| formula | space group | theory | shear modulus [GPa] |
|---|---|---|---|
| monoclinic CdF12Hf2K4O | C2/m, no. 12 | ML-r2SCAN+rVV10 | 21.3 |
| cubic AuPdZnZr | F-43m, no. 216 | ML-r2SCAN | 19.7 |
| Sr21Sc6Ga26 | P1 | ML-r2SCAN | 24.0 |
| tetragonal C13Cs2Sr | P-42m, no. 111 | ML-r2SCAN+rVV10 | 51 |
| tetragonal In2KRu2 | I4/mmm, no. 139 | ML-r2SCAN+rVV10 | 19.6 |
| Zn2B2N | R-3m | ML-r2SCAN | 74 |
| rhombohedral HfV7 | R-3m, no. 166 | ML-PBEsol | 26.4 |
| orthorhombic ClHoO3Se | Pnma, no. 62 | ML-r2SCAN | 23.1 |
| triclinic AcAlGe3Ni2Pt2Th | P1, no. 1 | ML-r2SCAN | 52 |
| triclinic Bi2Cd3O6 | P-1, no. 2 | ML-r2SCAN | 23.2 |
| tetragonal Al2Ga9Ni17Y6 | P-42m, no. 111 | ML-r2SCAN | 46.2 |
| IrSiS | Cm | ML-r2SCAN | 107 |
| tetragonal Sb7V8 | P4/mmm, no. 123 | ML-r2SCAN | 50 |
| tetragonal CdNa2SnTe4 | I-4, no. 82 | ML-r2SCAN | 5.1 |
| trigonal MgPt6Sb | P-31m, no. 162 | ML-r2SCAN | 62 |
| LaNi2ZnSi | Imm2 | ML-r2SCAN | 34.9 |
| triclinic AuMo7Se16 | P1, no. 1 | ML-r2SCAN+rVV10 | 25.1 |
| Pt5ZrP | P4/mmm | ML-r2SCAN | 56 |
| monoclinic C4IrSr3 | C2/m, no. 12 | ML-r2SCAN | 23.9 |
| Li2MgH4 | Pbam | ML-r2SCAN | 30.4 |
| hexagonal Cu2SbTe | P-6m2, no. 187 | ML-r2SCAN | 25.9 |
| cubic Au2PtSi | Pm-3m, no. 221 | ML-r2SCAN | 22.0 |
| tetragonal MoNTi | P4/nmm, no. 129 | ML-PBEsol | 152 |
| orthorhombic BLu | Cmcm, no. 63 | ML-r2SCAN | 68 |
| LaPd2Zn2 | C2/m | ML-r2SCAN | 20.5 |
| triclinic Hf13Se24 | P-1, no. 2 | ML-r2SCAN | 24.7 |
| NdNi6Ge4 | P-6m2 | ML-r2SCAN | 60 |
| Al2FeCoSn2O9 | P3 | ML-r2SCAN+U | 86 |
| Zr4Cu4Ag3AuSe9S3 | P21/m | ML-r2SCAN | 21.5 |
| triclinic C18H20CoNb4O6 | P-1, no. 2 | ML-r2SCAN+rVV10 | 9.5 |
| CdLa2Te2F4 | I4/mmm | ML-r2SCAN | 33.7 |
| monoclinic AgO8ScW2 | P2/c, no. 13 | ML-r2SCAN | 40.6 |